LaZr2Co2As6Pd4 (Pm)
functional: ML-DFT (r2SCAN)
E<sub>form</sub>: -0.8 eV atom⁻¹

Li<sub>3</sub>Ta<sub>3</sub>B<sub>4</sub>O<sub>15</sub> (No. 12), vacancy on the Ta sublattice, at the defect's most favorable μ limit
functional: ML-r2SCAN with HSE06 band edges
remark: further charges may be stable
formation energy with the Fermi level at midgap: 6.6 eV

amorphous Al<sub>35.3</sub>Zr<sub>8.3</sub>O<sub>29.9</sub>N<sub>26.5</sub>
functional: ML-DFT (r2SCAN)
remark: a learned potential made the glass
dielectric constant κ (static): 13

HoRhO<sub>3</sub> (No. 1), at a temperature of 300 K
functional: ML-DFT (r2SCAN)
k<sub>L</sub> (no isotope scattering): 9 W m⁻¹ K⁻¹